ordered In$_{0.5}$Al$_{0.5}$P in R3m, dysprosium-for-indium substitution, defect formation energy minimized over growth conditions; ML-r2SCAN with HSE06 band edges (remark: further charges may be stable); formation energy ΔE_f with the Fermi level at the center of the bandgap 1.99 eV